# Estimates from a network trained on simulations (not first-principles results)

Within ML-r2SCAN+rVV10 with HSE06 band edges, a cubic TiN (100) contact to rhombohedral B$_6$P (01$\bar{1}$2) (remark: this method failed a lab check) is found to have an electron injection barrier of 1.53 eV.